About these data: all values are estimated by a machine-learned model of the named method and are neither calculated nor measured. Some random noise has been added.

Using ML-predicted r2SCAN, we find that the bulk-to-interface transfer energy (dopant energy at the best interface site minus that in the semiconductor) for an interstitial boron atom at the interface between Ni$_3$Ge and Si(110) (remark: an idealized interface) is -3.6 eV.
At the ML-predicted HSE06 level, the association energy for neutral defects (positive means attraction) for the Mo_Si–S_Si center in Si (silicon) is 2.19 eV.
If ML-predicted HSE06 is used for Au on Si's site next to interstitial F in zinc-blende SiGe (F-43m, an ordered alloy), the resulting pairing energy (neutral pair from neutral constituents, energy released on pairing) is 0.9 eV.
Method: ML-predicted r2SCAN; property: relaxed interfacial work of separation; structure: Au(111) in contact with Ti-terminated TiB$_2$(0001) across an interface containing aluminum impurities at 1.3e15 cm⁻² (remark: not checked against measurements); value: about 2.7 J/m².
When interstitial Ni next to interstitial Ru in diamond cubic Si (Fd-3m) is treated with ML-predicted HSE06, the complex binding energy (positive if bound) for neutral defects is 0.9 eV.
In the ML-predicted r2SCAN+rVV10 description of Nb-terminated NbB$_2$(0001) covered first with manganese at 1.29 monolayer coverage and then with Sb(0001) (remark: this method has passed no lab check, and failed one on pairs that react), the relaxed film-substrate work of separation is about 3.40 J/m².
The entry for the V(110)/NaF(001) junction incorporating 9.6e14 atoms/cm² of carbon (remark: this method failed a lab check: a work of adhesion's change between two substrates) records the ML-predicted r2SCAN+rVV10 work of separation (relaxed separated slabs minus the joined interface, per unit area, with the impurity on its preferred side) as 0.51 J/m².
The table lists the ML-predicted r2SCAN+rVV10 work of adhesion (energy per area to part the interface into relaxed surfaces, leaving the impurity where the energy is lower) for a layer of Os(0001) on a substrate of Pd$_2$Si(11-21) with 3.8 atoms/nm² of chlorine sandwiched between them (remark: this method has passed no lab check, and failed one on pairs that react) as about 1.57 J/m².
ML-predicted r2SCAN+rVV10 predicts the work of separation for Bi(0001) in contact with CoSi$_2$(111) across an interface containing hydrogen at an areal density of 8.2 nm^-2 (remark: this method has passed no lab check, and failed one on pairs that react) to be about 0.7 J/m².
The ML-predicted HSE06 data give the stepwise interstitial binding energy for a single iron interstitial attached to the NV cluster in diamond cubic Si (remark: all defects neutral) as about 3.14 eV.
The table lists the ML-predicted r2SCAN dopant segregation energy (best interface site relative to the semiconductor interior, negative if the interface is preferred) for palladium at an interstitial site at the Ge(100) face beneath a layer of TiO$_2$ (remark: an idealized interface; a learned potential made the glass) as about -0.9 eV.
Within the ML-predicted HSE06 approximation, the interstitial trapping energy for interstitial sulfur bound to a single Si3V defect in germanium (remark: all defects neutral) takes the value 3.72 eV.
Result for one lithium atom in an interstitial position at an interface site in the ScGa$_2$ (relaxed from COD 1523235)/SiGe(100) stack (remark: an idealized interface), ML-predicted r2SCAN level, interfacial segregation energy: -0.7 eV.
The ML-predicted r2SCAN+rVV10 prediction for the relaxed adhesion energy (work per area to split the interface, minimized over which surface keeps the impurity) of the Nb(110)/Ru-terminated RuSi(111) boundary decorated with 0.80 ML of hydrogen (remark: this method has passed no lab check, and failed one on pairs that react) is 3.4 J/m².
In the ML-predicted r2SCAN description of the Cr(110)/Y$_2$O$_3$(110) interface with sulfur impurities at 5.1e14 cm⁻² (remark: not checked against measurements), the impurity-modified work of separation is 0.4 J/m².
Note that the ML-predicted HSE06 incremental binding energy (separate cluster and interstitial minus the combined complex, all neutral) for the defect in Si made by adding interstitial manganese to a vacancy whose nearest neighbours include two Be is 2.2 eV.
Evaluating the binding energy Eb (positive if bound) for neutral pair from neutral constituents for H on Si's site next to interstitial Na in diamond cubic Si (Fd-3m) with ML-predicted HSE06 gives 2.6 eV.
The predicted segregation energy per dopant atom for carbon at a site normally held by Si at the interface of Si(100) with an overlayer of Zn$_{0.7}$Zr$_{0.3}$O$_{1.3}$ (remark: an idealized interface; a learned potential made the glass), using ML-predicted r2SCAN, is about -0.9 eV.
